Q: What does ML-PBE0 give for Dy5Y15Sc9Ga3O48 [R3]?
A: The optical dielectric constant is 3.78.